Machine-learning estimates, not calculations

| Formula | Theory | Remark | Result |
|---|---|---|---|
| CsCl-type NdHg(110) on top of cubic CsH(100) | ML-r²SCAN+rVV10 | this method failed a lab check: work of separation | interface separation energy 0.54 J/m2 |
| Au(111)/TiAl-terminated Ti3AlN(111) | ML-r²SCAN+rVV10 | this method has passed no lab check, and failed one on pairs that react | work of interfacial separation per unit area 3.32 J/m2 |
| AlB2-type ThNi2(10-11) on top of cubic HfRu(111) | ML-r²SCAN+rVV10 | - | interface separation energy 4.08 J/m2 |
| CsCl-type ThTe(111) on top of tetragonal Na2HgO2(001) | ML-r²SCAN+rVV10 | this method failed a lab check: work of separation | interface separation energy 2.33 J/m2 |
| orthorhombic CaAg(010) on top of orthorhombic Fe3C(110) | ML-r²SCAN+rVV10 | - | interface separation energy 2.15 J/m2 |
| A15 Nb3Au(100) on top of body-centered tetragonal In(101) | ML-r²SCAN+rVV10 | - | interface separation energy 2.75 J/m2 |
| bcc V(100) on top of monoclinic TaSe3(001) | ML-r²SCAN+rVV10 | - | interface separation energy 2.9 J/m2 |
| chalcopyrite AgInTe2(110) on top of rhombohedral RbLaS2(10-14) | ML-r²SCAN+rVV10 | - | interface separation energy 0.45 J/m2 |
| Fm-3m KF(100) on Fm-3m SrS(100) | ML-r²SCAN+rVV10 | - | interface separation energy 0.37 J/m2 |
| Pm-3m MgAu(110) on Fd-3m LaRh2(110) | ML-r²SCAN+rVV10 | - | interface separation energy 2.52 J/m2 |
| ilmenite-type CaSnO3(10-14) on top of chalcopyrite MgGeAs2(110) | ML-r²SCAN+rVV10 | - | interface separation energy 1.32 J/m2 |
| hexagonal LaGa2(0001) on top of β-TeO3(0001) | ML-r²SCAN+rVV10 | this method failed a lab check: work of separation | interface separation energy 7.09 J/m2 |
| Pm-3m ScRh3(111) on Im-3m Cr(100) | ML-r²SCAN+rVV10 | - | interface separation energy 3.86 J/m2 |
| rhombohedral Bi(01-12) on top of β-Ag2MoO4(110) | ML-r²SCAN+rVV10 | this method failed a lab check: work of separation | interface separation energy 0.84 J/m2 |
| tetragonal V8N(110) on top of hexagonal Ti5Si3(10-10) | ML-r²SCAN+rVV10 | - | interface separation energy 4.46 J/m2 |
| tetragonal HfSiS(001) on top of MAX-phase Ti2AlN(0001) | ML-r²SCAN+rVV10 | - | interface separation energy 3.04 J/m2 |
| fcc Cu(100) on top of orthorhombic Au2O3(010) | ML-r²SCAN+rVV10 | this method failed a lab check: work of separation | interface separation energy 3.05 J/m2 |
| P-4m2 Si3Ge(210) [diamond structure (310)] on I-42d AgGaSe2(110) | ML-r²SCAN+rVV10 | - | interface separation energy 1.52 J/m2 |
| orthorhombic CaSO4(010) on top of SiC(100) [F-43m] | ML-r²SCAN+rVV10 | - | interface separation energy 0.8 J/m2 |
| orthorhombic CaTi2O4(001) on top of rhombohedral RbHoS2(10-14) | ML-r²SCAN+rVV10 | this method failed a lab check: work of separation | interface separation energy 1.07 J/m2 |
| Rh(111)/NbC(110) | ML-r²SCAN+rVV10 | this method has passed no lab check, and failed one on pairs that react | work of interfacial separation per unit area 4.91 J/m2 |
| cubic Mo3Si(100) on top of tetragonal Ta2Si(101) | ML-r²SCAN+rVV10 | - | interface separation energy 4.95 J/m2 |
| orthorhombic Ru2Si(010) on top of rhombohedral LaCuO3(10-14) | ML-r²SCAN+rVV10 | - | interface separation energy 3.27 J/m2 |
| orthorhombic W2C(101) on top of hcp Lu(0001) | ML-r²SCAN+rVV10 | - | interface separation energy 4.56 J/m2 |
| Pm-3m HfRu(110) on Fm-3m TaC(100) | ML-r²SCAN+rVV10 | - | interface separation energy 3.37 J/m2 |
| hexagonal Ru2B3(10-10) on top of tetragonal CdZnTe2(100) [zincblende (110)] | ML-r²SCAN+rVV10 | this method failed a lab check: work of separation | interface separation energy 1.17 J/m2 |
| hexagonal TaB2(10-12) on top of tetragonal TiAl(001) | ML-r²SCAN+rVV10 | - | interface separation energy 5.54 J/m2 |
| R-3 CrGeTe3(0001) on I41/amd LuPO4(100) | ML-r²SCAN+rVV10 | - | interface separation energy 0.32 J/m2 |
| 413 MAX phase AlTi4N3(0001) on top of hcp Lu(10-11) | ML-r²SCAN+rVV10 | - | interface separation energy 3.17 J/m2 |
| I4/mmm Ba4As2O(001) on Fm-3m BaF2(111) | ML-r²SCAN+rVV10 | - | interface separation energy 0.35 J/m2 |
| rhombohedral Ni3S2(10-11) on top of cubic Ge(100) | ML-r²SCAN+rVV10 | this method failed a lab check: work of separation | interface separation energy 1.6 J/m2 |
| Pm-3m ThTe(110) on Fm-3m LiI(100) | ML-r²SCAN+rVV10 | this method failed a lab check: work of separation | interface separation energy 0.57 J/m2 |